Machine-learning estimates, not calculations

## P6_3/mmc Be(0001)/I4_1md NbAs(101) interface
estimated r²SCAN+rVV10 results
work of separation (WoS): 2.71 J/m^2

## V(110) in contact with TiSi(001)
estimated r²SCAN+rVV10 results
remark: this method has passed no lab check, and failed one on pairs that react
interfacial cleavage energy: 4.16 J/m^2

## Pm-3m ScAl3(100)/Fdd2 Y3Ge5(001) interface
estimated r²SCAN+rVV10 results
work of separation (WoS): 2.55 J/m^2

## Cmce BaB2Se6(001) on Pbam Bi2Al4O9(010)
estimated r²SCAN+rVV10 results
work of separation (WoS): 0.21 J/m^2

## Pm-3m Fe4N(100) on I-4 Cu2ZnGeTe4(001)
estimated r²SCAN+rVV10 results
remark: this method failed a lab check: work of separation
work of separation (WoS): 2.44 J/m^2

## Pm-3m Po(100) on R-3 CrBr3(0001)
estimated r²SCAN+rVV10 results
remark: this method failed a lab check: work of separation
work of separation (WoS): 0.37 J/m^2

## C2/m Sr2Ru3O10(10-1) on P63/mmc CuScO2(11-20)
estimated r²SCAN+rVV10 results
remark: this method failed a lab check: work of separation
work of separation (WoS): 1.57 J/m^2

## I4/mmm Y2BiO2(001) on R-3m LiRhO2(10-14)
estimated r²SCAN+rVV10 results
remark: this method failed a lab check: work of separation
work of separation (WoS): 3.29 J/m^2